Source of all values: a machine-learned model estimating the named method's output, not calculations or measurements. Some random noise has been added.

For the neutral-pair binding energy for Ge (Fd-3m) containing Au on a host lattice site and an interstitial H atom as nearest neighbours, the ML-estimated HSE06 value is about 1.3 eV.
Question: For a pair of adjacent defects in silicon comprising one Ti atom in an interstitial position and Fe on a host lattice site, what is the binding energy (energy released when two neutral defects form a neutral pair) in ML-estimated HSE06? Answer: 2.3 eV.
Turning to a defect pair in silicon with the Ni_Si substitutional defect next to a substitutional Nb atom, the ML-estimated HSE06 pairing energy (isolated neutral defects minus neutral pair, positive if bound) amounts to about 2.4 eV.
Entry for Re substituting for Ge as a nearest neighbour of a single Ni interstitial in SiGe, ordered as zinc blende (the real alloy is random) (remark: all defects neutral): ML-estimated HSE06 pairwise binding energy = 1.3 eV.
ML-estimated HSE06 predicts the pair binding strength (energy by which the neutral pair lies below its separate neutral constituents) for the Mn-on-Si substitution and substitutional Hf on the Ge site on neighbouring sites in SiGe, ordered as zinc blende (the real alloy is random) to be 1.6 eV.
Modelling a vacancy decorated with three B and one Sn on adjacent substitutional sites in silicon with ML-estimated HSE06, one finds that the total binding energy (energy released on assembling the neutral cluster from isolated neutral defects) is about 2.80 eV.
The ML-estimated HSE06 prediction for the defect-pair binding energy (all species neutral, positive for attraction) of SiGe, ordered as zinc blende (the real alloy is random) with Mn occupying one Si site sitting right next to Co occupying one Si site is 0.3 eV.
The ML-estimated HSE06 number for the binding energy of the added interstitial of a vacancy decorated with two S on adjacent substitutional sites in silicon with vanadium at an interstitial site attached (remark: all defects neutral) is 1.77 eV.
The ML-estimated HSE06 functional places the defect-defect binding energy for a complex of the B_Si substitutional defect and Hf occupying one Si site at nearest-neighbour separation in Si (Fd-3m) (remark: all defects neutral) at 1.2 eV.
Applied to Ge (Fd-3m) with Pd at an interstitial site sitting right next to one N atom in an interstitial position (remark: all defects neutral), ML-estimated HSE06 gives the pairwise binding energy as 1.38 eV.
Estimated binding energy (energy released when two neutral defects form a neutral pair) for the O_Si substitutional defect with the Pt interstitial as its nearest neighbour in SiGe (ML-estimated HSE06): 1.6 eV.
For a system consisting of a single C interstitial as a nearest neighbour of the Mo_Si substitutional defect in Si (Fd-3m), the ML-estimated HSE06 binding energy (energy released when two neutral defects form a neutral pair) is 2.6 eV.
With exchange and correlation described by ML-estimated HSE06, the attachment energy (one extra neutral interstitial joining a neutral cluster, positive if bound) for an interstitial Mn atom added to the AsV complex in Si is 3.57 eV.
What does ML-estimated HSE06 give for the interstitial binding energy (relative to the existing neutral cluster and a distant neutral interstitial, positive if bound) of the vanadium interstitial attached to a cluster of three Se substituted next to a vacancy in germanium? 1.3 eV.
